Estimated by a model fitted to DFT

Compound  Functional  Remark  Result
bcc Nb(110)/cubic HfRu(100) interface  ML-predicted r²SCAN+rVV10  -  work of interfacial separation 5.18 J m⁻²
monoclinic Cu2SiSe3(010)/cubic Cu3NbS4(110) interface  ML-predicted r²SCAN+rVV10  -  work of interfacial separation 0.74 J m⁻²
orthorhombic ZrSi(010)/zinc-blende ZnTe(110) interface  ML-predicted r²SCAN+rVV10  this method failed a lab check: work of separation  work of interfacial separation 0.68 J m⁻²
Fm-3m Yb(110) on Pm-3m ZrRu(110)  ML-predicted r²SCAN+rVV10  -  work of interfacial separation 2.21 J m⁻²
Mg(0001)/delafossite-type PdCoO2(01−12) interface  ML-predicted r²SCAN+rVV10  this method has passed no lab check, and failed one on pairs that react  work of separation (WoS) 2.42 J m⁻²
Pmc21 ScAlN2(010) [wurtzite (10-10)] on F-43m InP(110)  ML-predicted r²SCAN+rVV10  -  work of interfacial separation 1.18 J m⁻²
CsCl-type SmRh(110)/tetragonal ZrSiS(001) interface  ML-predicted r²SCAN+rVV10  -  work of interfacial separation 1.74 J m⁻²
orthorhombic TiSi(210)/cubic ZrRu(100) interface  ML-predicted r²SCAN+rVV10  -  work of interfacial separation 4.05 J m⁻²
monoclinic LaNbO4(110)/rhombohedral Th3N4(0001) interface  ML-predicted r²SCAN+rVV10  -  work of interfacial separation 1.31 J m⁻²
orthorhombic Ti9Se2(010)/C40 NbGe2(10-10) interface  ML-predicted r²SCAN+rVV10  -  work of interfacial separation 2.62 J m⁻²
rock-salt TbN(100)/orthorhombic Gd3GaO6(110) interface  ML-predicted r²SCAN+rVV10  -  work of interfacial separation 1.16 J m⁻²
Fm-3m Rb2O(111) on P63mc AlN(11-20)  ML-predicted r²SCAN+rVV10  -  work of interfacial separation 0.4 J m⁻²
fcc Co(111)/hexagonal LaSeF(0001) interface  ML-predicted r²SCAN+rVV10  this method failed a lab check: work of separation  work of interfacial separation 1.01 J m⁻²
trigonal Sc2C(10-10)/fcc Pt(111) interface  ML-predicted r²SCAN+rVV10  -  work of interfacial separation 4.06 J m⁻²
bcc Li(100)/cubic TiRu(100) interface  ML-predicted r²SCAN+rVV10  -  work of interfacial separation 2.6 J m⁻²
Fm-3m Co2MnSi(111) on Fm-3m Au(100)  ML-predicted r²SCAN+rVV10  -  work of interfacial separation 3.14 J m⁻²
C49 ZrSi2(001)/hexagonal Mg(10-11) interface  ML-predicted r²SCAN+rVV10  -  work of interfacial separation 1.99 J m⁻²
hexagonal Hf2S(10-10)/cubic NiAl(110) interface  ML-predicted r²SCAN+rVV10  -  work of interfacial separation 2.46 J m⁻²
Cr(110) on ReO3(110) (rhenium trioxide structure)  ML-predicted r²SCAN+rVV10  this method has passed no lab check, and failed one on pairs that react  work of separation (WoS) 2.44 J m⁻²
trigonal Co2AlSi2(01-11)/orthorhombic PdS2(001) interface  ML-predicted r²SCAN+rVV10  this method failed a lab check: work of separation  work of interfacial separation 0.96 J m⁻²
cubic TiN(100)/C15 ZrW2(100) interface  ML-predicted r²SCAN+rVV10  -  work of interfacial separation 2.68 J m⁻²
tetragonal AgLaOS(001)/tetragonal Pb2ZrTiO6(100) [perovskite (110)] interface  ML-predicted r²SCAN+rVV10  -  work of interfacial separation 0.97 J m⁻²
tetragonal MoSi2(001)/perovskite LaRhO3(001) interface  ML-predicted r²SCAN+rVV10  this method failed a lab check: work of separation  work of interfacial separation 3.6 J m⁻²
bcc Ra(100)/TaN(10-11) (P-62m) interface  ML-predicted r²SCAN+rVV10  -  work of interfacial separation 1.36 J m⁻²